Q: What does ML-DFT-r2SCAN give for orthorhombic Zn15PdTe15 in Pmm2 (remark: without LO-TO splitting)?
A: The highest-frequency Γ mode without LO–TO splitting is 211 cm^-1.

Task: estimate the ML-r2SCAN+rVV10 result for a-Ti0.86Ba0.14O1.86 (remark: a learned potential made the glass).
Answer: material density 4.22 g/cm3

Task: estimate the ML-HSE06+SOC result for the interface of AlP0.6875As0.3125 with Ga0.9375Al0.0625As grown on GaP(001) (remark: this method failed a lab check).
Answer: valence band offset ΔEv (positive if lower in Al0.0625Ga0.9375As) -1.00 eV

Task: estimate the ML-DFT-r2SCAN result for cubic MgTiIrIn in F-43m.
Answer: low-frequency dielectric constant 42.0

Q: What does ML-DFT-r2SCAN give for orthorhombic MgMo2O4(110) surface in Ima2?
A: The energy of hydrogen adsorption with the regularized-restored SCAN (r²SCAN) functional is -0.60 eV.

Q: What does an ML model of the study of a defect (r2SCAN, against HSE06's band edges, with one trapped carrier's self-interaction removed) give for a F dopant on an O site in monoclinic NaSbW2O8 in C2/m (remark: further charges may be stable)?
A: The E_f(defect) at EF = (EV + EC)/2 for the most favorable chemical potentials is 0.42 eV.

Task: estimate the ML-r2SCAN+rVV10 with HSE06 band edges result for FeNi3 (100) [Pm-3m]/BaZrO3 (100) [Pm-3m] (remark: this method failed a lab check).
Answer: barrier height ΦBn 1.36 eV

Q: What does ML-DFT-r2SCAN give for SiO2/HfO2 (amorphous, oxide dipole layer with Ba/Na = 50/50) (remark: a learned potential made the glass; this method failed a lab check; the HfO2 is largely crystalline)?
A: The Vth change is -1.499 V.

Task: estimate the ML-r2SCAN+rVV10 with HSE06 band edges result for Mn on Cu's site in Na3CuSnSe4 in P21/c (remark: further charges may be stable).
Answer: (0/-) defect level above the top of the valence band 1.80 eV

Q: What does ML-DFT-r2SCAN give for hexagonal CaSb6P6Ru4 in P-6?
A: The orientation-averaged linear expansion coefficient α(300 K) is 8.2 ppm/K.

Q: What does ML-r2SCAN+rVV10 with HSE06 band edges give for Fm-3m HfO2(111) on P63mc MgTe(11-20)?
A: The valence band offset ΔEv (positive if lower in MgTe) is -2.51 eV.

Q: What does ML-r2SCAN with HSE06 band edges give for a missing Ta atom in tetragonal Ta2WMo2O14 in P-4 (remark: further charges may be stable)?
A: The (+/0) defect level above the top of the valence band is 1.20 eV.